Neural-network predictions for possibly hypothetical materials:

At the ML-r2SCAN+rVV10 level, hexagonal CuS(0001)/rhombohedral B6P(10-11) (remark: this method failed a lab check) shows a work of separation per unit area of 2.31 J/m^2.

At the ML-HSE06 level, MgNi3Po4 [No. 215] shows a predicted electronic band gap of 0.00 eV.

According to ML-r2SCAN, crystalline Hf3TiC4 on amorphous HfO2 with 4.5 O/nm² between them (remark: a learned potential made the glass) has an unrelaxed work of separation of 3.67 J/m^2.

According to ML-HSE06+SOC, the Si0.78125Ge0.125Sn0.09375–In0.25Al0.75As0.75P0.25 heterointerface on GaSb(001) (remark: this method failed a lab check) has a VBM of the first layer relative to the second layer of 0.54 eV.

According to ML-r2SCAN, a film of RhLu on amorphous HfO2 (remark: a learned potential made the glass) has an unrelaxed work of separation of 3.28 J/m^2.

According to ML-r2SCAN+U, RhTi7Si8O28 [No. 5] (remark: without LO-TO splitting) has an ω_max(Γ) of 1120 cm⁻¹.

According to ML-HSE06, strontium at the silver position in Ag2CdSiSe2S2 [No. 5] (remark: further charges may be stable) has a (+1/0) donor level above the valence band of 1.74 eV.

At the ML-r2SCAN level, Ca2Mg3Sc3H15Pd2 [P3m1] shows a G of 41.7 GPa.

According to ML-DD-RSH-CAM, O vacancy in SrSO4 [Cmcm] (remark: further charges may be stable) has a (+1/0) donor level above the valence band of 3.71 eV.

According to ML-r2SCAN+rVV10, amorphous Si32In17Te51 (remark: a learned potential made the glass) has an E of 26.5 GPa.

According to ML-r2SCAN, BaSrIn2Se5(010) [No. 29] has an ionisation energy of 5.85 eV.

According to ML-r2SCAN+rVV10 with HSE06 band edges, Mg(10-10)/monolayer MoSSe (Se side down) (remark: this method failed a lab check) has a barrier height Φ_Bn of 0.55 eV.

At the ML-r2SCAN level, Nb2Ru3Cu [No. 187] shows a G of 77 GPa.

According to ML-r2SCAN+rVV10, Fd-3m HfMo2(110) on R-3m B(11-20) (remark: this method failed a lab check) has a work of separation per unit area of 4.53 J/m^2.

According to ML-r2SCAN, RaHgO2(01-12) [No. 166] has an ionisation energy of 4.40 eV.

According to ML-r2SCAN, Ag6V2S5(AsS4)2 [C2/c] (remark: without LO-TO splitting) has an ω_max(Γ) of 486 cm⁻¹.

At the ML-r2SCAN level, Ag3NiF7 [No. 8] shows a bulk elastic modulus of 64 GPa.

According to ML-r2SCAN, Na6Mo2ClO8F(102) [No. 129] (from the bulk band edges) has an ionisation energy of 6.33 eV.

At the ML-r2SCAN+rVV10 level, Al(111) on Sr-ended SrZrO3(101) (orthorhombic perovskite structure) (remark: this method failed a lab check) shows an interface separation energy of 1.08 J/m^2.

At the ML-r2SCAN+rVV10 level, Bi(0001) on Si-ended Mo5Si3(110) (W5Si3 structure) (remark: this method failed a lab check) shows an interface separation energy of 0.90 J/m^2.

At the ML-r2SCAN level, Ca5Sc5Ga3Cu2Ni5 [No. 99] shows a plasma energy ħω_p of 2.99 eV.

According to ML-r2SCAN, quasi-harmonic to first order, Si4O5(PO4)2 [No. 1] has a r²SCAN orientation-averaged coefficient of linear thermal expansion at 300 K of 7.4 ppm/K.

According to ML-r2SCAN, MgCo4Se5 [No. 82] has an ion-clamped dielectric constant (r²SCAN) of 8.1.

According to ML-r2SCAN+rVV10, Ag2Be2SnS5 [Immm] has a predicted electronic band gap of 0.13 eV.

At the ML-r2SCAN level, Ti5Sc2C3 [R-3m] shows a direction-averaged coefficient of linear thermal expansion (CLTE) at 300 K of 6.4 ppm/K.

According to ML-r2SCAN+U, the (210) surface of SrCrTeO6 [C2] has an ionisation energy of 5.89 eV.

According to ML-HSE06, GdYGe2Sb2O12(100) [No. 12] (from the bulk band edges) has an ionisation energy of 8.45 eV.

According to ML-r2SCAN+rVV10 with HSE06 band edges, cubic PbS(100) covered by cubic MgS(100) has a VBM of the film relative to the substrate of -1.35 eV.

At the ML-r2SCAN level, Li2TiN2 [No. 137] (remark: without LO-TO splitting) shows an ω_max(Γ) of 834 cm⁻¹.

According to ML-r2SCAN+rVV10, Na(110) in contact with MgF2(100) (rutile structure) (remark: this method failed a lab check) has an interface separation energy of 0.28 J/m^2.

At the ML-r2SCAN level, Ti2Pd3Ag3 [No. 194] shows a r2SCAN plasma frequency of 2.90 eV.

According to ML-r2SCAN, Zr3GeC2(20-21) [No. 194] has a surface energy σ of 2.02 J/m^2.